Rough figures, taken from calculations and perturbed at random.

What does approximate HSE06 give for the metastable donor ionization energy (+/0) of Cuᵢ in α-quartz SiO₂ (P3₂21, no. 154)? 1.78 eV.
Approximate r2SCAN predicts the max. ETS over solute jumps for the rhenium–vacancy pair moving on the cobalt sublattice in hcp Co to be 0.39 eV.
For a system consisting of R-3m CdCN2(01-12) on I4/mmm Ca4As2O(001), the approximate r²SCAN+rVV10 with HSE06 band edges CBO (film − the substrate) is 0.1 eV.
Within the approximate r²SCAN (VASP, relaxed, force limit: 0.01) approximation, the change in n-type Schottky barrier height for substitutional Ga on Ge site 3 of plane 4, with 2 Ge and 2 Si nearest neighbors, in sample 1 of an amorphous Ti₀.₅₀(Si,Ge)0.50 contact to Si₀.₅Ge₀.₅ takes the value about 0.87 eV.
If you need the interfacial segregation energy (Ge bulk reference) for selenium replacing germanium or silicon at the interface of Si₀.₅Ge₀.₅ grown on (001)-oriented germanium (impurity sheet density 1.55×10¹⁴ cm⁻²) (remark: the alloy is an ordered stand-in), approximate HSE06 gives -0.2 eV.
The band offset shift (Si₀.₅Ge₀.₅ − Si) that approximate r2SCAN assigns to Pb incorporated on Ge or Si sites at the boundary between the Si₀.₅Ge₀.₅ layer and the underlying Si(110) (impurity sheet density 1.19×10¹⁴ cm⁻²) (remark: the alloy is an ordered stand-in) is about 0.0 eV.
Note on Ru migration by the vacancy mechanism in Ti (P63/mmc, hcp, on Ti's site, paired with a vacancy of Ti): Eb(sol–vac) (attraction positive) with approximate r2SCAN is 0.3 eV.
Estimated segregation energy relative to the bulk for substitutional Sb on Si site 1 (1 Ni and 3 Si neighbors) in layer 1 of the a-Ni₀.₅₀Si₀.₅₀/Si interface (sample 4) (approximate r²SCAN (VASP, relaxed, k points: 4, spin orbit: False)): about -1.41 eV.
Density functional theory with approximate r²SCAN+rVV10 with HSE06 band edges puts the VBO (film − the substrate) for an orthorhombic Ca₂Sn(100)/orthorhombic MgTi₂O₅(110) stack at about 3.5 eV.
The table lists the approximate r2SCAN energy of segregation to the interface from within In₀.₅Ga₀.₅P for the Mn-on-Ga or Mn-on-In substitutional defect at the interface of In₀.₅Ga₀.₅P on (001) GaAs (impurity sheet density 1.56×10¹⁴ cm⁻²) as about -0.02 eV.
Question: For Vac(Ge) in zinc-blende SiGe (F4̄3m, no. 216, alloy in an ordered configuration) (remark: v_Ge(-2) can rearrange into a lower defect; v_Ge(-3) can rearrange into a lower defect), what is the E(2-/3-) - E_VBM in approximate HSE06? Answer: 0.82 eV.
Entry for SnS2 on WSeTe (remark: unreliable, as it has next to no gap; this method failed a lab check: barrier for holes): approximate r²SCAN+rVV10 with HSE06 band edges VBO (bottom layer − the top layer) = 2.65 eV.
In approximate HSE06, the energy of segregation to the interface from within InP associated with Sb in place of As or P at the interface of In0.5Al0.5As on InP(001) (1.43×10¹⁴ per cm²) is about -0.05 eV.
